{"formula": "CaMnOSe", "sg": "Pca2₁, no. 29", "xc": "ML-HSE06 hybrid DFT", "optical permittivity ε_opt": 4.57}
{"formula": "Zn₂SiO₄", "sg": "Imma, no. 74", "xc": "ML-r2SCANh", "optical permittivity ε_opt": 3.44}
{"formula": "HfSeS", "sg": "P4/nmm, no. 129", "xc": "ML-r2SCAN meta-GGA", "optical permittivity ε_opt": 10.8}
{"formula": "Zn4SiS6", "sg": "C2", "xc": "ML-r2SCAN meta-GGA", "clamped-ion permittivity ε_∞ computed with the r2SCAN functional": 5.36}
{"formula": "ZnAs₂", "sg": "P4₁2₁2, no. 92", "xc": "ML-HSE06 hybrid DFT", "optical permittivity ε_opt": 10.1}
{"formula": "MnAl2Te4", "sg": "Fd-3m", "xc": "ML-HSE06 hybrid DFT", "optical permittivity ε_opt": 8.9}
{"formula": "Li2YCuP2", "sg": "P-1", "xc": "ML-HSE06 hybrid DFT", "optical permittivity ε_opt": 10.2}
{"formula": "Zn₂SnO₄", "sg": "Fd3̄m, no. 227", "xc": "ML-r2SCAN meta-GGA", "clamped-ion permittivity ε_∞ computed with the r2SCAN functional": 4.45}
{"formula": "Al₂TeSe₄", "sg": "I4/m, no. 87", "xc": "ML-HSE06 hybrid DFT", "optical permittivity ε_opt": 7.73}
{"formula": "La3BiO6", "sg": "Ia-3", "xc": "ML-r2SCAN0", "optical permittivity ε_opt": 4.08}
{"formula": "La₂Ti₃O₉", "sg": "P2₁, no. 4", "xc": "ML-r2SCAN meta-GGA", "optical permittivity ε_opt": 5.32}
{"formula": "Ba₂CrZrO₆", "sg": "I4/m, no. 87", "xc": "ML-r2SCAN+U and HSE06", "optical permittivity ε_opt": 5.17}
{"formula": "Ca₃RuO₅", "sg": "P2₁/c, no. 14", "xc": "ML-r2SCAN and HSE06", "optical permittivity ε_opt": 4.58}
{"formula": "Hg4ZnO5", "sg": "R-3m", "xc": "ML-r2SCAN meta-GGA", "clamped-ion permittivity ε_∞ computed with the r2SCAN functional": 7.13}
{"formula": "TiVO₄", "sg": "Cm, no. 8", "xc": "ML-r2SCAN+U and HSE06", "optical permittivity ε_opt": 5.44}
{"formula": "Li₂CeYSe₄", "sg": "P2/m, no. 10", "xc": "ML-r2SCAN and HSE06", "optical permittivity ε_opt": 5.42}
{"formula": "K₃MgH₅", "sg": "Pmmn, no. 59", "xc": "ML-r2SCAN meta-GGA", "optical permittivity ε_opt": 2.67}
{"formula": "CsSrUBr₆", "sg": "P2₁/c, no. 14", "xc": "ML-r2SCAN+U and HSE06", "optical permittivity ε_opt": 2.98}
{"formula": "NiPO₃", "sg": "P1, no. 1", "xc": "ML-HSE06 hybrid DFT", "optical permittivity ε_opt": 3.21}
{"formula": "Cs₆Hf₁₁Mg₆O₃₄", "sg": "Pmmn, no. 59", "xc": "ML-r2SCAN0", "optical permittivity ε_opt": 2.98}
{"formula": "CuNiF₄", "sg": "Pc, no. 7", "xc": "ML-HSE06 hybrid DFT", "optical permittivity ε_opt": 2.50}
{"formula": "BaTi₂O₅", "sg": "Pnma, no. 62", "xc": "ML-r2SCANh", "optical permittivity ε_opt": 4.15}
{"formula": "BiAgSeS", "sg": "P2₁, no. 4", "xc": "ML-HSE06 hybrid DFT", "optical permittivity ε_opt": 11.2}
{"formula": "As₁₆O₄₁", "sg": "C2, no. 5", "xc": "ML-HSE06, on the structure from r2SCAN", "optical permittivity ε_opt": 3.34}